Task: estimate the ML-r²SCAN result for Fe$_{25}$Hg$_2$Mg$_2$Rh$_5$Tc$_3$ (P6$_3$/mmc).
Answer: interband ε2 (1.25 eV) 38.5

Task: estimate the ML-r2SCAN+U result for Cu3HfO4 (C2/m).
Answer: vibrational free energy (298 K) 18 meV/atom

Task: estimate the ML-r²SCAN result for AsLaO$_4$ (P3$_1$21) (T = 300 K).
Answer: lattice thermal conductivity in 100 nm grains 1.92 W/(m K)

Task: estimate the ML-r²SCAN result for CoO$_2$Y (Cc).
Answer: widest phonon gap 20 cm-1

Task: estimate the ML-r²SCAN result for Ga$_3$Rh$_5$Ti$_2$Zr$_{10}$ (P$\bar{3}$m1).
Answer: interband ε2 (3 eV) 15.3

Task: estimate the ML-r2SCAN+rVV10 result for Bi(0001) on Mo5Si3(101) (W5Si3 structure) (remark: this method failed a lab check).
Answer: contact angle 0 degrees

Task: estimate the ML-r²SCAN result for TaPd3 (P63/mmc).
Answer: vibrational free energy (298 K) -30 meV/atom

Q: What does ML-r2SCAN+rVV10 give for C$_{12}$H$_{12}$N$_2$O$_2$ (P2$_1$/c) (T = 300 K)?
A: The four phonon percent of heat carrying phonons scattering is 19.8.

Task: estimate the ML-r²SCAN result for NiS$_3$Te (C2/m).
Answer: sunlight absorbed by an opaque piece 54.9 %

Task: estimate the ML-r2SCAN+rVV10 result for the rock salt-type LiCl(001)–K(110) interface.
Answer: spacing 3.45 Å

Task: estimate the ML-r2SCAN+rVV10 result for a-Al$_{0.89}$Sb$_{0.11}$ (remark: a learned potential made the glass).
Answer: mean coordination 8.5

Q: What does ML-r²SCAN give for Ga$_4$LaRhRu$_2$ (R$\bar{3}$m)?
A: The rms Fermi velocity is 4.67 ×10⁵ m/s.